Surrogate-model predictions

[estimated r²SCAN+rVV10] K2Se3(110) (Cmc2_1) deposited on NiF2(100) (P4_2/mnm): interfacial work of separation = 0.46 J m-2
[estimated r²SCAN+rVV10] CaSnO3(0001) (R-3) deposited on Ba3As2O8(0001) (R-3m): interfacial work of separation = 1.54 J m-2
[estimated r²SCAN+rVV10] Pt(110) (Fm-3m) deposited on YB2(11-20) (P6/mmm): interfacial work of separation = 5.31 J m-2
[estimated r²SCAN+rVV10] Bi2Ir2O7(111) (Fd-3m) deposited on CoSi2(111) (Fm-3m): interfacial work of separation = 3.37 J m-2